Estimates, from a fitted model

A: BiCrLaKO5 has an ML-estimated bulk modulus of 100 GPa.

A: Tm2Rh1.8Pd0.2O7 has an ML-estimated bulk modulus of 170 GPa.

A: Ba0.31La0.69FeO2.833 has an ML-estimated bulk modulus of 140 GPa.

A: CeTeO3F has an ML-estimated bulk modulus of 54 GPa.